Machine-learning estimates, not calculations

wurtzite GaN, one Y atom in place of a host Ga atom with an interstitial N atom as its nearest neighbour by ML-estimated HSE06 (remark: shallow levels aren't counted) → transition level above valence band (+3/+2) 0.09 eV
β-Ga2O3, complex of a Sb atom occupying a Ga site and a H interstitial by ML-predicted HSE06 → reaction energy gain for Sb_Ga(+2) + H_i(+1) → Sb_Ga–H_i(+3) -0.71 eV
zinc-blende GaAs in F-43m, F on As's site next to Se on As's site by ML-predicted HSE06 → complex binding energy for total charge +3 -0.37 eV
monoclinic ZrO2 in P21/c, cobalt interstitial next to a chromium atom at an interstitial site by ML-estimated HSE06 → binding energy (positive if they attract) (between neutral defects) 0.52 eV
rutile SnO2, nearest-neighbour pair of one Na atom in an interstitial position and Ga occupying one Sn site by ML-HSE06 → complex binding energy with E_F at the conduction band's bottom 0.71 eV
rutile GeO2 in P42/mnm, Cl at an interstitial site next to a single Mn interstitial by surrogate HSE06 → binding energy (positive if they attract) (Cl_i(-1) + Mn_i(+1) → Cl_i–Mn_i(0)) 1.43 eV
bixbyite In2O3, 1NN complex of B substituting for In with Ti on the In sublattice by estimated HSE06 → binding energy of the +2 complex 0 eV
cubic Y2O3, La in place of one Y atom next to Zn substituting for Y by ML-predicted HSE06 → binding energy (attraction positive) for La_Y(0) + Zn_Y(+1) → La_Y–Zn_Y(+1) 0.43 eV
TiO2 in P42/mnm, Se migration by the vacancy mechanism, rutile, on O's site, paired with a vacancy of O, charge +2 by ML-estimated r2SCAN → migration barrier 1.81 eV
diamond cubic Si in Fd-3m, H on the Si sublattice in the first coordination shell of the Al-on-Si substitution by estimated HSE06 → pair binding energy at total charge -1 0.85 eV
2H-WSe2, 1NN complex of Nb on the W sublattice with the Ta-on-W substitution by surrogate HSE06 → binding energy (positive if they attract) (between neutral defects) -0.2 eV
monoclinic HfO2, Y_Hf substitution beside substitutional tellurium on the oxygen sublattice by ML-HSE06 → complex binding energy with E_F at mid-gap 0.32 eV
zinc-blende AlAs, nearest-neighbor pair of a K_i interstitial and interstitial C by ML-HSE06 (remark: shallow levels aren't counted) → thermodynamic charge transition level (+2/+1) from the valence band 0.01 eV
MgO in Fm-3m, Re(Mg) diffusing via V(Mg) in charge state -2, rock-salt by estimated r2SCAN → rate-limiting migration barrier 2.83 eV
wurtzite ZnO, first-neighbour pair formed by the Mg-on-Zn substitution and Se occupying one O site by surrogate HSE06 → binding energy with pair and constituents neutral -0.21 eV
CdTe, In_i carrying total charge +1, zinc-blende by ML-predicted r2SCAN → migration barrier 0.88 eV
C in Fd-3m, S on C's site next to interstitial Be by estimated HSE06 → complex binding energy for total charge 0 1.63 eV
quartz (SiO2) in P3221, Cd on Si's site next to Hf on Si's site by estimated HSE06 → binding energy with pair and constituents neutral 0.97 eV
HfSiO4 in I41/amd, interstitial N directly beside Na occupying one Hf site by ML-HSE06 (remark: shallow levels aren't counted) → E(-3/-4) − E_VBM 4.76 eV
θ-Al2O3, substitutional S on the O site adjacent to one Mg atom in place of a host Al atom by ML-HSE06 → energy gain upon Mg_Al(+1) + S_O(+3) → Mg_Al–S_O(+4) 3.14 eV
fluorite CeO2, Sr on Ce's site next to interstitial Mn by surrogate HSE06 (remark: shallow levels aren't counted) → ε(0/-1) above the valence band maximum 2.63 eV
3C-SiC, 1NN complex of the Si vacancy with substitutional Cl on the Si site by ML-HSE06 → binding energy (attraction positive) for Cl_Si(+2) + v_Si(0) → Cl_Si–v_Si(+2) 1.94 eV
hexagonal La2O3 in P-3m1, C substituting for O next to Zn occupying one La site by estimated HSE06 → binding energy (positive if they attract) (C_O(+6) + Zn_La(-1) → C_O–Zn_La(+5)) 2.54 eV
Hf0.5Zr0.5O2 in hafnia's polar orthorhombic form, with Hf and Zr in alternate (001) planes, single P atom replacing O and the P-on-Hf substitution on neighbouring sites by surrogate HSE06 → binding energy evaluated at mid-gap 1.87 eV
cuprite Cu2O, Ga at a site normally held by Cu adjacent to the S_O substitutional defect by estimated HSE06 (remark: shallow levels aren't counted) → +1/0 thermodynamic level (from VBM) 1.15 eV
c-BAs, Be interstitial and one Se atom in place of a host As atom side by side by surrogate HSE06 → binding energy (positive if they attract) (Se_As(+1) + Be_i(0) → Se_As–Be_i(+1)) 0.2 eV
2H-MoS2 in P63/mmc, nearest-neighbor pair of a Mo vacancy and Be at a Mo site by surrogate HSE06 (remark: shallow levels aren't counted) → 0/-1 charge-state transition energy above the VBM 0.25 eV
TiN in Fm-3m, vacancy-mediated Ba_Ti (V_Ti partner), rock-salt by ML-estimated r2SCAN → rate-limiting migration barrier 3.92 eV
zinc-blende ZnTe, Al replacing a Zn atom paired with Be substituting for Zn by estimated HSE06 → complex binding energy with E_F at the valence band's top 0.07 eV
GaP in F-43m, +1 state of interstitial Sb, zinc-blende by ML-estimated r2SCAN → migration enthalpy 0.95 eV
bixbyite Sc2O3, Cd_Sc-Cl_O pair by ML-estimated HSE06 → binding energy of the neutral pair 5.13 eV
rhombohedral LiTaO3, Ru(i) in charge state +4 by surrogate r2SCAN → migration barrier 2.88 eV